Estimated by a model fitted to DFT

We ran ML-predicted HSE06 on a complex of an interstitial O atom and the Y-on-Hf substitution at nearest-neighbour separation in polar orthorhombic HfO2 and found that its association energy for Y_Hf(-1) + O_i(0) → Y_Hf–O_i(-1) is 0.3 eV.